Estimates, from a fitted model

# ML-estimated lattice contribution to the thermal conductivity [W/(m K)]; ML-estimated volume per atom [Å³]; ML-estimated formation enthalpy [eV per atom]
Ca2SiTe2S2 [P21/m], 1.33 26.9 -1.43
Ga₂In₂Zn₆Sr₃Sb₁₀, 1.09 27.2 -0.41
Ru₂NiCr, 15.3 12.67 0.01
BiSnSe₃, 0.85 27.8 -0.39
GeSbTe3, 0.75 31.3 -0.13
Bi₃PtSr₃, 0.88 32.8 -0.90
BeNb3S6, 8.8 17.67 -1.28